Machine-learning estimates, not calculations

Pm-3m SmRh(111) on F-43m ZnTe(110) by ML-estimated r2SCAN+rVV10 (remark: this method failed a lab check: work of separation) -> work of separation W_sep 1.76 J m-2
pyrite-type PdAs2(100)/CrB-type NiB(110) junction by ML-estimated r2SCAN+rVV10 -> work of separation W_sep 2.17 J m-2
Pm-3m LaZn(111) on Fd-3m NdMg2(111) by ML-estimated r2SCAN+rVV10 -> work of separation W_sep 1.86 J m-2
film of Zr(0001) on baddeleyite-structured HfO2(001) by ML-estimated r2SCAN+rVV10 (remark: this method failed a lab check: a work of adhesion's change between two substrates) -> work of separation W_sep 2.61 J m-2
hexagonal HfB2(10-11)/calcium ferrite-type SrIn2O4(101) junction by ML-estimated r2SCAN+rVV10 (remark: this method failed a lab check: work of separation) -> work of separation W_sep 1.92 J m-2
body-centered cubic Na(110)/monoclinic Pb2O3(10-1) junction by ML-estimated r2SCAN+rVV10 (remark: this method failed a lab check: work of separation) -> work of separation W_sep 2.13 J m-2
orthorhombic Pd7Se4(010)/monoclinic Ta2Te3(20-1) junction by ML-estimated r2SCAN+rVV10 -> work of separation W_sep 0.92 J m-2
hexagonal HfB2(0001)/hexagonal ZnS(0001)A junction by ML-estimated r2SCAN+rVV10 (remark: this method failed a lab check: work of separation) -> work of separation W_sep 2.15 J m-2
Fm-3m Pt(111) on I4/mmm NbPd3(112) by ML-estimated r2SCAN+rVV10 -> work of separation W_sep 4.88 J m-2
hexagonal CdS(11-20)/orthorhombic InSbS3(001) junction by ML-estimated r2SCAN+rVV10 -> work of separation W_sep 0.22 J m-2
hexagonal Pt2B(0001)/WC-type ZrTe(11-20) junction by ML-estimated r2SCAN+rVV10 -> work of separation W_sep 2.66 J m-2
orthorhombic ScGe(010)/zircon-type HfSiO4(100) junction by ML-estimated r2SCAN+rVV10 (remark: this method failed a lab check: work of separation) -> work of separation W_sep 1.01 J m-2